However they are worded, all statements below give machine-learned estimates of the named method's results, not calculations or measurements. Some random noise has been added.

For reference, the ML-HSE06 pair binding energy (energy of the isolated neutral defects minus that of the neutral pair) for a defect pair in 1L-WS2 with tellurium occupying one S site next to a single magnesium atom replacing W is about 1.0 eV.
The ML-HSE06 data give the pairing energy (energy released on pairing) for neutral pair from neutral constituents for a defect pair of hafnium at the tin position and a manganese interstitial in tetragonal OSn as about 0.0 eV.
Next is the bismuth-boron pair (Bi_C–B_i) in cubic diamond (carbon), where ML-HSE06 puts the binding energy (positive if they attract) (between neutral defects) at about 2.47 eV.
The ML-HSE06 number for the pair binding strength (energy by which the neutral pair lies below its separate neutral constituents) of a pair of adjacent defects in 1L-WS2 comprising the Te_S substitutional defect and magnesium substituting for W is about 1.0 eV.
The ML-HSE06 binding energy (positive if they attract) (between neutral defects) for W at an interstitial site complexed with a substitutional Fe impurity at the Ti site in tetragonal SrTiO3 is 5.3 eV.
The ML-HSE06 number for the E_b (neutral pair from neutral constituents, isolated defects minus complex) of Ru on Al's site next to interstitial Ag in zinc-blende AlAs (F-43m) is 1.1 eV.
ML-HSE06 | a hafnium–cobalt defect pair (Hf<sub>i</sub>–Co<sub>i</sub>) in zinc-blende CdTe | binding energy of the complex (neutral pair from neutral constituents, positive = bound) | about 2.6 eV
Question: For Ta in an interstitial position adjacent to vanadium in an interstitial position in beta-Si$_{3}$N$_{4}$, what is the binding energy E$_{b}$ for neutral pair from neutral constituents (positive means attraction) in ML-HSE06? Answer: 1.7 eV.
ML-HSE06 | Ag incorporated on the In sublattice neighboring a Co interstitial in bixbyite diindium trioxide (Ia-3, #206) | binding energy of the complex for neutral defects (positive = bound) | 3.19 eV
The predicted binding energy (positive if they attract) (between neutral defects) for a Te–Pd defect pair (Te$_\text{O}$–Pd$_\text{i}$) in beta-Ga$_2$O$_3$, using ML-HSE06, is -0.2 eV.
Method: ML-HSE06; property: E_bind for neutral pair from neutral constituents (energy cost of separating the pair); structure: Au on Si's site next to Se on C's site in 3C-SiC (F-43m); value: about 3.25 eV.
Note on B on N's site next to Zr on N's site in Si2N2O (Cmc21): pairing energy (isolated defects minus complex) for neutral defects with ML-HSE06 is 1.67 eV.
The ML-HSE06 functional places the pairing energy (isolated neutral defects minus neutral pair, positive if bound) for one chlorine atom adsorbed on the sheet adjacent to the boron adatom in 1L-WS2 at about 3.70 eV.
The ML-HSE06 result for the pair binding strength (energy by which the neutral pair lies below its separate neutral constituents) of phosphorus substituting for Mo in the first coordination shell of a single scandium adatom in 1L-MoTe2 is 3.7 eV.
